Machine-learning estimates, not calculations

surrogate HSE gives Al on In's site next to K on Ga's site in InGaZnO4 (P2/m) (an ordered alloy) a binding energy (positive if they attract) (Al_In(0) + K_Ga(-2) → Al_In–K_Ga(-2)) of 0.37 eV.
surrogate HSE predicts that the (Sc_Si + O_N) complex in beta-trisilicon tetranitride has a binding energy (positive if they attract) (between neutral defects) of 5.25 eV.
estimated HSE predicts that the (Va_Hf + Al_Hf) complex in ordered Hf0.5Zr0.5O2 (Pc) (an ordered alloy) has a binding energy (positive if they attract) (Fermi level at mid-gap) of 0.07 eV.
ML-HSE gives the (Va_O + Se_O) complex in α-quartz silicon(IV) oxide a binding energy (positive if they attract) (Fermi level at the conduction band's bottom) of 1.07 eV.
surrogate HSE predicts that the (Y_Zr + B_Zr) complex in baddeleyite (zirconium(IV) oxide) has a binding energy (positive if they attract) (B_Zr(+1) + Y_Zr(-1) → B_Zr–Y_Zr(0)) of 1.37 eV.
surrogate HSE gives the (Fe_i + Ge_Mo) complex in molybdenite (moly disulfide) (P63/mmc) a binding energy (positive if they attract) (Fermi level at the valence band's top) of 1 eV.
ML-HSE gives As on N's site next to Mn on Al's site in wurtzite AlN (P63mc) a binding energy (positive if they attract) (between neutral defects) of 1.03 eV.
surrogate HSE predicts that the (F_C + Cl_C) complex in 4H-carborundum has a binding energy (positive if they attract) (Cl_C(+1) + F_C(+1) → Cl_C–F_C(+2)) of 1.2 eV.
estimated HSE predicts that the (F_O + Be_Cu) complex in cuprite red copper oxide has a binding energy (positive if they attract) (Fermi level at the valence band's top) of -0.89 eV.
ML-estimated HSE gives the (Co_i + Zn_Al) complex in alpha-aluminum(III) oxide (R-3c) a binding energy (positive if they attract) (Zn_Al(-1) + Co_i(-1) → Zn_Al–Co_i(-2)) of 0.14 eV.
surrogate HSE gives the (H_i + Cu_Si) complex in sinoite (disilicon dinitride oxide) a binding energy (positive if they attract) (Cu_Si(-1) + H_i(+1) → Cu_Si–H_i(0)) of 1.9 eV.
estimated HSE gives the (Y_Ga + La_Ga) complex in gallium monoarsenide (GaAs) a binding energy (positive if they attract) (Fermi level at mid-gap) of -0.06 eV.